# Output of a DFT surrogate (not simulated directly)

ML-r2SCAN run on LaMgB3O7 (space group Cmme) finished: electron effective mass = 3 m_0
ML-r²SCAN+rVV10 run on GeSbTe₂Se (space group Cmc2₁, no. 36) finished: bulk modulus = 28 GPa